These calculated values have been blurred a little, so none is exact

Within approximate HSE06, the O vacancy next to a substitutional Hf impurity at the Zr site in monoclinic zirconium(IV) oxide in P21/c, No. 14 is found to have a (0/−) charge transition level below the CBM of 0.45 eV.